ML-r²SCAN+rVV10 predicts that amorphous Ge58Zr27As15 oxide (remark: a learned potential made the glass) has a formation energy E_f of -2.19 eV per atom. ML-r²SCAN+rVV10 gives amorphous AsSeS (atomic ratio As:Se:S = 15:52:33) (remark: a learned potential made the glass) a Young's modulus of elasticity of 11.4 GPa. ML-DFT-r2SCAN predicts that Co4CrFe3 (No. 229) has a G of 119 GPa. ML-DFT-r2SCAN gives the (001) surface of Cu2Pd11P2 (C2/m) a γ_surf of 1.43 J/m².